* orthorhombic GaLuN2 (space group Pmc2_1): ML-r²SCAN elastic constant (C66) 55.0 GPa
* tetragonal MnTi3Ta4 (space group P4/mmm): ML-r²SCAN elastic constant (C66) 56.9 GPa
* monoclinic Mn5Ti3P4 (space group Pm): ML-r²SCAN elastic constant (C66) 107.1 GPa
* orthorhombic AlSc2HfC (space group Cmcm): ML-r²SCAN elastic constant (C66) 87.3 GPa
* monoclinic Ga4Cd2Rb3 (space group C2/m): ML-r²SCAN elastic constant (C66) 10.3 GPa
* monoclinic V2NiTe4 (space group C2/m): ML-r²SCAN elastic constant (C66) 35.4 GPa
* orthorhombic La4SiTe3 (space group Cmmm): ML-r²SCAN elastic constant (C66) 22.2 GPa
* tetragonal AlY5Se4 (space group I4/m): ML-r2SCAN+rVV10 elastic constant (C66) 47.6 GPa
* monoclinic InBa6Ag2 (space group C2/m): ML-r²SCAN elastic constant (C66) 7.8 GPa
* Mg2Au7Ge (space group P-4m2): ML-r²SCAN elastic constant (C66) 20.4 GPa
* tetragonal Pb3SnS8 (space group P4/nmm): ML-r2SCAN+rVV10 elastic constant (C66) 34.6 GPa
* orthorhombic In11Sr3 (space group Immm): ML-r²SCAN elastic constant (C66) 14.9 GPa
* RbS3 (space group P-1): ML-r2SCAN+rVV10 elastic constant (C66) 8.6 GPa
* orthorhombic CdSc2CaO5 (space group Pnma): ML-r²SCAN elastic constant (C66) 70.0 GPa
* monoclinic Zn5Cu6Mg (space group C2): ML-r²SCAN elastic constant (C66) 67.6 GPa
* orthorhombic TlFeCo2 (space group Cmcm): ML-r²SCAN elastic constant (C66) 45.7 GPa